Within ML-r2SCAN+U, the (110) surface of ZrMn2(PO4)2·H2O in P21/c is found to have an IP of 5.9 eV.
Within ML-r2SCAN, quasi-harmonic to first order, Ca₃Zn₄Cu₁₁Rh₂ in C2 is found to have a r2SCAN-calculated average linear thermal expansivity at T = 300 K of 15 ppm/°C.